## a-(ZrO₂)₀.₆₆(HfO₂)₀.₂₁(TiO₂)₀.₁₃
ML-r2SCAN+rVV10 results
remark: a learned potential made the glass
modulus of elasticity: 140 GPa

## TaTi₄B₂WC₃ (#187)
ML-DFT-r2SCAN results
modulus of rigidity: 179 GPa

## Zr2TiCu2O8 (C2/m)
ML-DFT-r2SCAN results
average linear thermal expansion coefficient at 300 K: 8.2 ppm/°C

## silver tetrafluoroaurate (#15)
ML-DFT-r2SCAN results
isotropic average of the lattice thermal conductivity tensor at 300 K without isotopic disorder (phonon Boltzmann equation, r2SCAN meta-GGA): 0.98 W/(m K)

## AgIn₃As₂S₂ (#115), (100) facet
ML-RPBE results
DFT (RPBE) adsorption energy for N*: 1.75 eV

## Sc3O2F5 (Pnma)
ML-DFT-r2SCAN results
heat of formation: -3.92 eV/atom

## YGe₉PSe₁₅S (#2)
ML-r2SCAN and r2SCAN+rVV10 results
ε_s: 11.8

## InAl(PO₄)₂ (#12)
ML-DFT-r2SCAN results
heat of formation: -2.52 eV/atom

## Au(001)/LaInO₃(010)
ML-r2SCAN+rVV10 with HSE06 band edges results
n-type SBH: 2.59 eV

## Li₃BaHoO₄ (#12), 300 K
ML-DFT-r2SCAN results
isotopically pure κ_ph: 3.07 W/(m K)

## Ti₃NiIr₂Ru₂Rh₄ (#8)
ML-DFT-r2SCAN results
plasma frequency: 4.07 eV

## Rh(111) deposited on WSe₂(0001)
ML-r2SCAN+rVV10 results
remark: this method failed a lab check
interface separation energy: 1.28 J/m²

## Ba2Cd6Sc3 (P-62m)
ML-DFT-r2SCAN results
modulus of rigidity: 15.1 GPa

## amorphous Zn54Sn26Al12In8 oxide
ML-r2SCAN+rVV10 results
remark: a learned potential made the glass
ΔE_f: -1.86 eV/atom

## a-(Al₂O₃)₀.₄₂₂(SrO)₀.₄₃₈(B₂O₃)₀.₁₄₁
ML-DFT-r2SCAN results
remark: a learned potential made the glass
ε_s: 8.6

## Sr4Ni6O19 (P-3m1)
ML-r2SCAN, quasi-harmonic to first order results
r²SCAN orientation-averaged coefficient of linear thermal expansion at 300 K: 8.1 ppm/°C

## a-Ga₁₈C₅₀N₁₄H₁₈ (3.127 g/cm3)
ML-r2SCAN+rVV10 results
remark: a learned potential made the glass
ΔE_f: 0.23 eV/atom

## CdBe₃Se₄ (#121)
ML-DFT-r2SCAN results
ion-clamped dielectric constant (r²SCAN): 5.91

## PdCoO₂(011̄2)/SrN₆(001) interface
ML-r2SCAN+rVV10 with HSE06 band edges results
remark: this method failed a lab check
n-type SBH: 2.42 eV

## Cs₄Ga₃Si₃O₁₂Br (#218), 300 K
ML-DFT-r2SCAN results
isotopically pure κ_ph: 1.35 W/(m K)

## MgCo₁₀Zn₄Al₅ (#83)
ML-DFT-r2SCAN results
bulk modulus: 146 GPa

## FeF₂(101) covered by ZnV₂O₆(101̄)
ML-r2SCAN+rVV10 with HSE06 band edges results
ΔE_v (film relative to the substrate): -1.81 eV

## LaSnF₇ (#4)
ML-DFT-r2SCAN results
ε_s: 6.7

## LaRh2 on InAs(001)
ML-DFT-r2SCAN results
γ_int: -0.24 J/m²